ML estimates for possibly hypothetical materials (not calculations):

Calculations on LuAl3C3 [Pbca] with ML-r2SCAN+rVV10 yield a predicted bandgap of 0.39 eV.

With ML-r2SCAN+rVV10, we obtain for the SbTlTe4 bilayer (remark: this method failed a lab check) a separation work of 0.365 J/m2.

With ML-DFT (r2SCAN), we obtain for orthorhombic Al5As3S3 [Pmm2] an electron effective mass m* of 0.39 mₑ.

With ML-DFT (r2SCAN), we obtain for the (100) surface of KYHfS4 [Cmcm] a r2SCAN-calculated fluorine adsorption energy ΔE_F of 0.17 eV.